{"compound": "KYbS2", "space_group": "P4/nmm", "system": "at 300 K", "method": "ML-DFT (r2SCAN)", "lattice thermal conductivity without isotope scattering [W/(m·K)]": 4.6}
{"compound": "AlMo₂NaO₈", "space_group": "C2/c", "method": "ML-DFT (r2SCAN)", "shear modulus of elasticity [GPa]": 25.0}